A fitted model's guesses for known or invented materials (not simulated directly):

formula  space group  system  method  remark  result
BaCsAs  F-43m  -  ML-HSE  -  estimated band-gap energy 1.48 eV
a-ScSiMgOx (Sc:Si:Mg = 56:37:7)  -  -  an ML model of a learned potential  -  mass density ρm 3.21 g cm⁻³
PdGa on F-terminated diamond(110)  -  -  ML-r2SCAN with HSE06 band edges  this method failed a lab check  n-type Schottky barrier height 0.80 eV
AgNi2Y3  P3  -  ML-r²SCAN  -  shear modulus 20.2 GPa
Mn3CrO6  R-3  at 300 K  ML-r2SCAN+U  -  lattice contribution to thermal conductivity in the isotopically pure limit 7.3 W/m·K
film of cubic NbC(100) on triclinic HfZrO4(001) [baddeleyite (001)]  -  -  ML-r2SCAN+rVV10 with HSE06 band edges  this method failed a lab check  n-type Schottky barrier height 1.46 eV
a-GaMgWOx (Ga:Mg:W = 68:16:16)  -  -  ML-r2SCAN+rVV10  a learned potential made the glass  modulus of elasticity in tension 84 GPa
InPt2Ti2Sb  I-42d  In vacancy defect (VIn)  ML-DD-RSH-CAM  further charges may be stable  (−/0) thermodynamic transition level above the valence band edge 0.52 eV
YRb2F6  C2/m  -  ML-r²SCAN  -  mh* 12.1 m_e
TlNaO2  R-3m  -  ML-r²SCAN  without LO-TO splitting  ω_max(Γ) 443 1/cm
TaSe2/single-layer TiS3  -  -  ML-r2SCAN+rVV10 with HSE06 band edges  this method failed a lab check  n-type Schottky barrier height 0.79 eV
W2Rh2Pt2Ir7  P1  -  ML-r²SCAN  -  incompressibility 344 GPa